Values estimated by a neural network for possibly hypothetical materials (not calculations):

formula & space group & system & functional & remark & result \\
\hline
niobium nitride (10-10) (P-6m2)/dicopper tin trisulfide (010) (Cc) & - & - & ML-r2SCAN+rVV10 & this method failed a lab check & work of separation W$_{sep}$ 0.72 J/m^2 \\
monoclinic MnCd$_{2}$P$_{2}$O$_{8}$ & #15 & - & ML-DFT (r2SCAN) & - & clamped-ion dielectric permittivity ε(∞) 3.18 \\
hexagonal Al$_{8}$Fe$_{8}$Pd$_{4}$Pt & #187 & - & ML-DFT (r2SCAN) & - & G 54 GPa \\
β-Ga2O3/β-Al1.5Ga0.5O3 on β-Ga2O3(001) & - & - & an ML model of a dielectric-dependent hybrid with spin–orbit coupling & this method failed a lab check & valence-band offset (β-Ga$_{2}$O$_{3}$ minus β-Al$_{1.5}$Ga$_{0.5}$O$_{3}$) 0.28 eV \\
orthorhombic HfScGe & #62 & (001) surface plane & an ML model of the study of adsorption in HSE06+D4 (starting from r2SCAN's structures) & - & E$_{ads}$ of CO (HSE06+D4) -3.33 eV \\
monoclinic K$_{3}$Y$_{3}$TeS$_{5}$ & #11 & neutral vacant S site (Va$_{\mathrm{S}}$), S-rich & ML-DFT (r2SCAN) & - & formation enthalpy 4.94 eV \\
tetragonal V$_{5}$PaO$_{15}$ & #85 & (001) surface plane & ML-r2SCAN+rVV10 & - & ionization potential (IP) 8.26 eV \\
hexagonal Zr$_{3}$Sc$_{15}$Ni$_{32}$Pd$_{10}$ & #189 & (21-31) surface plane & ML-DFT (r2SCAN) & - & surface formation energy 1.99 J/m^2 \\
Zr4GaC2 & Cmcm & - & ML-DFT (r2SCAN) & without LO-TO splitting & highest optical phonon frequency at Γ 558 cm⁻¹ \\
a-Si$_{0.9}$Y$_{0.1}$O$_{1.95}$/Si$_{3}$Ge heterojunction & - & - & ML-r2SCAN with hybrid band edges & a learned potential made the glass; this method failed a lab check & electron tunneling barrier 3.19 eV \\
Cd$_{0.3125}$Zn$_{0.6875}$Se/Al$_{0.5}$In$_{0.5}$P heterostructure grown on GaAs(001) & - & - & ML-HSE06 with spin–orbit coupling & this method failed a lab check & conduction-band offset (In$_{0.5}$Al$_{0.5}$P minus Zn$_{0.6875}$Cd$_{0.3125}$Se) 0.39 eV \\
rhombohedral La$_{6}$Pd$_{2}$Ru$_{2}$Pt$_{3}$Au$_{2}$ & #146 & - & ML-DFT (r2SCAN) & - & bulk modulus 95 GPa \\
Lu3Ir3InTi2 & P1 & (101) surface & ML-DFT (r2SCAN) & - & surface formation energy 1.58 J/m^2 \\
orthorhombic CdZn$_{4}$Te$_{4}$S & #44 & at T = 300 K & ML-DFT (r2SCAN) & - & lattice thermal conductivity κ$_{l}$ in the absence of isotopic disorder 7.6 W m-1 K-1 \\
tetragonal SrPd$_{4}$Zn$_{8}$ & #139 & neutral vacant Sr site (Va$_{\mathrm{Sr}}$), Sr-rich & ML-DFT (r2SCAN) & - & formation enthalpy 2.40 eV \\
trigonal barium manganese arsenide & #164 & O replacing Ba (O$_{\mathrm{Ba}}$) & ML-r2SCAN with HSE06 band edges & further charges may be stable & (1+/0) donor level above the valence band 0.08 eV \\
triclinic CaGe$_{2}$SbO$_{6}$ & #2 & - & ML-DFT (r2SCAN) & - & r2SCAN-calculated ε$_{inf}$ 4.15 \\
GaScAg2Se4 & I-4 & - & ML-r2SCAN+rVV10 & - & estimated band gap 1.68 eV \\
orthorhombic Pd$_{12}$ScSn$_{3}$ & #44 & - & ML-DFT (r2SCAN) & - & estimated band gap 0.00 eV \\
trigonal Y$_{3}$CuAu$_{2}$ & #164 & - & ML-DFT (r2SCAN) & - & bulk modulus 89 GPa \\
Na4Li8Sn3Sb & P63mc & - & ML-DFT (r2SCAN) & - & formation energy per atom -0.43 eV/atom \\
orthorhombic SrBiO$_{2}$Br & #63 & - & ML-DFT (r2SCAN) & - & clamped-ion dielectric permittivity ε(∞) 4.04 \\
bcc elemental chromium & - & Zn at infinite dilution & ML-DFT (r2SCAN) & - & solution enthalpy referenced to the pure solute element 0.48 eV \\
copper germanide (100) (Pmmn)/rubidium chloride (100) (Fm-3m) stack & - & - & ML-r2SCAN+rVV10 with HSE06 band edges & this method failed a lab check & Schottky barrier to the conduction band 3.02 eV \\